Formula; Space group; Case; Method; Result
Sn2Al6Cd2AsP9; P2; temperature: 300; ML-r2SCAN+rVV10; isotope-pure κ_ph at T = 300 K, averaged over directions (BTE, r2SCAN) 17.7 W/m-K
Zn3Si2Hg3Se3I14; Cc; -; ML-r2SCAN; rigidity modulus 5.2 GPa